Machine-learning estimates (not calculations).

BL TaRuTe$_4$; ML-r2SCAN+rVV10 (remark: this method failed a lab check); ideal work of separation 0.365 J m⁻²
BL GaOCl; ML-r2SCAN+rVV10 (remark: this method failed a lab check); ideal work of separation 0.213 J m⁻²
BL CuBiP$_2$Se$_6$ (SG #148); ML-r2SCAN+rVV10 (remark: this method failed a lab check); ideal work of separation 0.271 J m⁻²
BL MoCu$_2$Se$_4$; ML-r2SCAN+rVV10 (remark: this method failed a lab check); ideal work of separation 0.316 J m⁻²
BL AsI$_3$; ML-r2SCAN+rVV10 (remark: this method failed a lab check); ideal work of separation 0.209 J m⁻²
bilayer BaSnF4; ML-r2SCAN+rVV10 (remark: this method failed a lab check); ideal work of separation 0.322 J m⁻²
BL PtI$_2$O$_6$; ML-r2SCAN+rVV10 (remark: this method failed a lab check); ideal work of separation 0.770 J m⁻²
BL Ga$_2$Te$_5$; ML-r2SCAN+rVV10 (remark: this method failed a lab check); ideal work of separation 0.280 J m⁻²
BL Al$_2$PTe$_2$; ML-r2SCAN+rVV10 (remark: this method failed a lab check); ideal work of separation 0.261 J m⁻²
bilayer TlNH3F3; ML-r2SCAN+rVV10 (remark: this method failed a lab check); ideal work of separation 0.520 J m⁻²
BL CuVTe$_4$; ML-r2SCAN+rVV10 (remark: this method failed a lab check); ideal work of separation 0.390 J m⁻²
bilayer TaSe2; ML-r2SCAN+rVV10 (remark: this method failed a lab check); ideal work of separation 0.359 J m⁻²
BL ZrSO; ML-r2SCAN+rVV10 (remark: this method failed a lab check); ideal work of separation 0.343 J m⁻²
BL TaRuS$_4$; ML-r2SCAN+rVV10 (remark: this method failed a lab check); ideal work of separation 0.364 J m⁻²
BL CoNiS$_4$; ML-r2SCAN+rVV10 (remark: this method failed a lab check); ideal work of separation 0.791 J m⁻²
BL CdF(OH); ML-r2SCAN+rVV10 (remark: this method failed a lab check); ideal work of separation 0.547 J m⁻²